Machine-learning estimates for possibly hypothetical materials

* WNi4 on Si(110), with segregated F: ML-r2SCAN with HSE06 band edges (remark: this method failed a lab check) φ_Bn 0.6 eV
* Be₃Zn₂In₉AgSe₃S₁₆ (I4mm, tetragonal), N_{Se}: ML-HSE06 (remark: further charges may be stable) (-/0) defect level above the top of the valence band 0.4 eV
* LiAcTeS (Cc): ML-r2SCAN+rVV10 (remark: without LO-TO splitting) maximum zone-center phonon frequency (no LO-TO splitting) 352 1/cm
* Rb₄Cu₂HgO₄ (Pbam, orthorhombic): ML-r2SCAN hole effective mass 11 m_e
* amorphous Y2O3 on GaSb: ML-r2SCAN with hybrid band edges (remark: a learned potential made the glass; this method failed a lab check) conduction band step from GaSb to Y₂O₃ 2.0 eV
* Pt3Re on amorphous ZrO2: ML-r2SCAN (remark: a learned potential made the glass) unrelaxed W_sep 1.7 J/m²
* Cu2BeGeS4 (I-42m): ML-HSE06 with spin-orbit coupling where it matters, averaged at 300 K, over all directions average effective mass of holes with the HSE06 hybrid functional 0.7 m_e
* amorphous Si45Sn25Se21Zn9 oxide: ML-r2SCAN+rVV10 (remark: a learned potential made the glass) E-modulus 62 GPa
* La2RhPd3Si4 (P-4m2), (110) surface: ML-r2SCAN surface formation energy 1.4 J/m²
* In0.1875Ga0.8125As0.25Sb0.75/In0.6875Al0.0625Ga0.25As0.6875Sb0.3125 on In0.375Ga0.625Sb(001): ML-HSE06 with spin–orbit coupling (remark: this method failed a lab check) conduction band step from In₀.₁₈₇₅Ga₀.₈₁₂₅As₀.₂₅Sb₀.₇₅ to In₀.₆₈₇₅Al₀.₀₆₂₅Ga₀.₂₅As₀.₆₈₇₅Sb₀.₃₁₂₅ -0.3 eV
* Rb₂Sc₂Mo₃O₁₂ (P4₂/m, tetragonal): ML-r2SCAN ε(0) 16
* Li4WO5 (I-4): ML-r2SCAN+U shear elastic modulus 44 GPa
* SrWO₄ (Cmcm, orthorhombic): ML-r2SCAN hole effective mass 2.6 m_e
* B2O3 (P-1), O and B on each other's sites, charge: 0: ML-r2SCAN site-exchange energy for two neighboring atoms 8.6 eV
* stack with a mixed oxide of niobium (75%) and yttrium (25%) between amorphous SiO₂ and amorphous HfO₂: ML-r2SCAN (remark: a learned potential made the glass; this method failed a lab check; the HfO2 is largely crystalline) V_th shift -0.18 V
* Y₅Al₃Si₆Pt₃(001) surface (P4/mmm, tetragonal): ML-r2SCAN work function φ 3.8 eV